Neural-network predictions:

ML-r2SCAN meta-GGA run on MoNb2Zn6 (#166) finished: rms electron group velocity at EF = 3.24 ×10⁵ m/s
ML-r2SCAN meta-GGA run on B2Y3Zn3 (#71) finished: rms electron group velocity at EF = 3.78 ×10⁵ m/s
ML-r2SCAN meta-GGA run on Mg2Rh2Y (#12) finished: rms electron group velocity at EF = 5.55 ×10⁵ m/s
ML-r2SCAN meta-GGA run on Au4BaCu2 (#65) finished: rms electron group velocity at EF = 7.58 ×10⁵ m/s
ML-r2SCAN meta-GGA run on InIrPtSb (#31) finished: rms electron group velocity at EF = 7.59 ×10⁵ m/s
ML-r2SCAN meta-GGA run on HfMnTi11 (C2/m) finished: rms electron group velocity at EF = 1.67 ×10⁵ m/s
ML-r2SCAN meta-GGA run on Ga3Y5Zn (#15) finished: rms electron group velocity at EF = 2.26 ×10⁵ m/s
ML-r2SCAN meta-GGA run on Ir6MoNb (#36) finished: rms electron group velocity at EF = 5.28 ×10⁵ m/s
ML-r2SCAN meta-GGA run on SbSnTl2 (#99) finished: rms electron group velocity at EF = 9.5 ×10⁵ m/s
ML-r2SCAN meta-GGA run on Al5IrSc (#123) finished: rms electron group velocity at EF = 7.27 ×10⁵ m/s
ML-r2SCAN meta-GGA run on AlRu3 (#194) finished: rms electron group velocity at EF = 3.62 ×10⁵ m/s
ML-r2SCAN meta-GGA run on AsCCr3 (#140) finished: rms electron group velocity at EF = 2.31 ×10⁵ m/s
ML-r2SCAN meta-GGA run on In2Al (C2/c) finished: rms electron group velocity at EF = 13.5 ×10⁵ m/s
ML-r2SCAN meta-GGA run on Al3Ca2InRh2 (#8) finished: rms electron group velocity at EF = 5.76 ×10⁵ m/s
ML-r2SCAN meta-GGA run on AlPdPtY (#186) finished: rms electron group velocity at EF = 5.63 ×10⁵ m/s
ML-r2SCAN meta-GGA run on BaCaFe5SrZn3Zr (#10) finished: rms electron group velocity at EF = 2.47 ×10⁵ m/s
ML-r2SCAN meta-GGA run on Al4AuCu3Mg2 (#115) finished: rms electron group velocity at EF = 9.3 ×10⁵ m/s
ML-r2SCAN meta-GGA run on Ga3Mg3Rh2 (#63) finished: rms electron group velocity at EF = 5.78 ×10⁵ m/s
ML-r2SCAN meta-GGA run on MnRhSe3 (#148) finished: rms electron group velocity at EF = 2.43 ×10⁵ m/s
ML-r2SCAN meta-GGA run on MgScGa2 (Fm-3m) finished: rms electron group velocity at EF = 8.2 ×10⁵ m/s
ML-r2SCAN+rVV10 run on Ir2PtS12Ta4 (#12) finished: rms electron group velocity at EF = 2.93 ×10⁵ m/s
ML-r2SCAN meta-GGA run on Ge6La2Ni3 (#65) finished: rms electron group velocity at EF = 4.84 ×10⁵ m/s
ML-r2SCAN+rVV10 run on AsBa2Ca2NSb (#107) finished: rms electron group velocity at EF = 3.26 ×10⁵ m/s
ML-r2SCAN meta-GGA run on Pt2RuY3 (#123) finished: rms electron group velocity at EF = 6.97 ×10⁵ m/s
ML-r2SCAN meta-GGA run on MgZrIrCu (F-43m) finished: rms electron group velocity at EF = 4.91 ×10⁵ m/s
ML-r2SCAN meta-GGA run on In2CoO6 (P42/mnm) finished: rms electron group velocity at EF = 1.35 ×10⁵ m/s
ML-r2SCAN meta-GGA run on LaMg13 (P3) finished: rms electron group velocity at EF = 4.86 ×10⁵ m/s
ML-r2SCAN meta-GGA run on Sr3La3Zn5Pt7 (P-3) finished: rms electron group velocity at EF = 4.06 ×10⁵ m/s
ML-r2SCAN meta-GGA run on CaRhZn6 (#69) finished: rms electron group velocity at EF = 6.56 ×10⁵ m/s
ML-r2SCAN meta-GGA run on Ca2ScSn2Y (#127) finished: rms electron group velocity at EF = 2.55 ×10⁵ m/s
ML-r2SCAN meta-GGA run on AgBa8IrSb2 (#10) finished: rms electron group velocity at EF = 2.42 ×10⁵ m/s
ML-r2SCAN meta-GGA run on In2Pt2RhZnZr3 (#38) finished: rms electron group velocity at EF = 3.29 ×10⁵ m/s